Machine-learning estimates for materials that may not exist (not calculations):

crystal & space group & system & functional & remark & result \\
\hline
iron palladium (100) (P4/mmm) contact on germanium selenide (100) (Pnma), coincidence cell 3 & - & - & ML-r²SCAN+rVV10 with HSE06 band edges & this method failed a lab check & hole barrier 0.95 eV \\
Y3Ta8Nb15Si4 & P4/mmm & - & ML-r2SCAN meta-GGA & - & reflectance (dip in reflectance) 48.3 % \\
Au4In3Si & R3 & - & ML-r2SCAN meta-GGA & - & states at the Fermi level 0.304 per eV per atom \\
Hf(P2S6)2 & I41/a & - & ML-r2SCAN meta-GGA & - & highest phonon frequency 643 cm-1 \\
Zr2N2O & P63/mmc & at 300 K & ML-r2SCAN meta-GGA & - & lattice thermal diffusivity 6.7 mm²/s \\
Na5La2Y3Te4Se6 & Cc & - & ML-r²SCAN+rVV10 and r²SCAN & - & hole polaron binding 49 meV \\
SnSrO4 & C2/m & - & ML-r²SCAN+U & - & electron mass (along c) 0.78 m_e \\
CsLiScCl5 & Pbcm & - & ML-r²SCAN shifted to the HSE06 gap & - & direct absorption at 589 nm 0.0 per μm \\
HfAl4Cu2Te12Pd8 & P4/mmm & - & ML-r2SCAN meta-GGA & - & elastic constant (C12) 59 GPa \\
Hf2ZrO6 & C2/m & zirconium vacancy defect (Vac(Zr)), in the growth regime where the defect forms most readily & ML-r²SCAN+rVV10 with HSE06 band edges & further charges may be stable & formation energy with Fermi level at valence band top (charge -1) 8.42 eV \\
HgSbAs & P3m1 & - & ML-r2SCAN meta-GGA & - & reflectance (650 nm) 64.9 % \\
Eu2Ga2Fe3Ni13 & P4/mmm & - & ML-r2SCAN meta-GGA & - & lead of parallel spins over the best other order -9 meV per magnetic atom \\
Al3In3SbPt5 & I4/mmm & - & ML-r2SCAN meta-GGA & - & rms Fermi velocity 7.79 ×10⁵ m/s \\
TaNi2B2 & I4/mmm & - & ML-r2SCAN meta-GGA & - & permittivity at 633 nm (ε1) -1.6 \\
Li2NiGa3 & P-3m1 & - & ML-r2SCAN meta-GGA & - & bulk over shear modulus 1.67 \\
CuSO3 & C2/m & - & ML-r²SCAN+rVV10 & - & Young's modulus 42.3 GPa \\
Rb2Ba3Zn6Au4 & P63mc & - & ML-r2SCAN meta-GGA & - & interband ε2 (0.75 eV) 42.7 \\
KAu(SO4)2 & P-1 & - & ML-r2SCAN meta-GGA & - & mean longitudinal polar phonon 42.3 meV \\
CaZrIr17 & R3m & - & ML-r2SCAN meta-GGA & - & largest atomic moment 0.255 μB \\
Cs2Rb3KCl6 & C2/m & - & ML-r²SCAN+rVV10 shifted to the HSE06 gap & - & predicted onset above band gap 0.038 eV \\
Sr2CrO4Cl & Pbcm & for T = 300 K & ML-r²SCAN+U & - & lattice thermal conductivity in 100 nm grains 1.78 W/(m K) \\
K2TiCu2Te4 & P42/mcm & - & ML-DD-r²SCANH with spin-orbit coupling & - & excess of the least direct gap over the band gap by DD-r2SCANH 0.212 eV \\
Ag8BiGa7O16 & C2/m & for T = 300 K & ML-r2SCAN meta-GGA & - & median speed (heat carriers) 2.75 km/s \\
Y9Ti4PC8Se & P-6m2 & - & ML-r2SCAN meta-GGA & - & vibrational free energy (100 K) 51.1 meV/atom \\